Surrogate-model predictions

Cmmm Ta5B6(010) on P63mc AlN(11-20); ML-predicted r²SCAN+rVV10 (remark: this method failed a lab check: work of separation); interfacial work of separation 2.77 J/m2
CdS(110) (F-43m)/Cu2ZnGeTe4(100) (I-4) interface; ML-predicted r²SCAN+rVV10; interfacial work of separation 0.48 J/m2
ScVO4(101) (I41/amd)/SrF2(110) (Fm-3m) interface; ML-predicted r²SCAN+rVV10; interfacial work of separation 0.95 J/m2
Nb3Sn(111) (Pm-3n)/Ti(0001) (P63/mmc) interface; ML-predicted r²SCAN+rVV10; interfacial work of separation 4.07 J/m2
Ge(100) (Fd-3m)/ZnGa2Se4(001) (I-4) interface; ML-predicted r²SCAN+rVV10; interfacial work of separation 1.55 J/m2
TiRu(110) (Pm-3m)/TiTc(111) (Pm-3m) interface; ML-predicted r²SCAN+rVV10; interfacial work of separation 4.47 J/m2
LiPd(10-10) (P-6m2)/Fe3Al(100) (Fm-3m) interface; ML-predicted r²SCAN+rVV10; interfacial work of separation 3.44 J/m2
TiN(001) deposited on SiC(10−10) (4H type); ML-predicted r²SCAN+rVV10 (remark: this method failed its lab check); interfacial work of separation 2.23 J/m2